Estimated by a model fitted to DFT

* Pm-3m HoMg(100) on Fm-3m BaO(100): estimated r2SCAN+rVV10 (remark: this method failed a lab check: work of separation) work of separation W_sep 1.74 J/m2
* I4/mcm Hf2Si (001) on a F-43m AgI (100) substrate: estimated r2SCAN+rVV10 (remark: this method failed a lab check: work of separation) work of separation W_sep 2.15 J/m2
* Pm-3m LaCd(110) on R32 Ni3S2(10-11): estimated r2SCAN+rVV10 work of separation W_sep 2.15 J/m2
* Al(111) on NaTaO3(001) (orthorhombic perovskite structure): estimated r2SCAN+rVV10 (remark: this method failed a lab check: a work of adhesion's change between two substrates) work of separation W_sep 0.96 J/m2
* Ga (010) deposited on TiO2-terminated cubic perovskite-structured SrTiO3 (001): estimated r2SCAN+rVV10 (remark: this method failed a lab check: a work of adhesion's change between two substrates) work of separation W_sep 0.78 J/m2
* Pnma Sb2Se3 (100) on a Fddd Ag2SO4 (011) substrate: estimated r2SCAN+rVV10 work of separation W_sep 0.47 J/m2
* P-3m1 PtS2(0001) on I4122 CdAs2(100): estimated r2SCAN+rVV10 work of separation W_sep 0.55 J/m2
* Pm-3m Cu3Au (110) on an I4/mcm CoSn2 (100) substrate: estimated r2SCAN+rVV10 work of separation W_sep 2.16 J/m2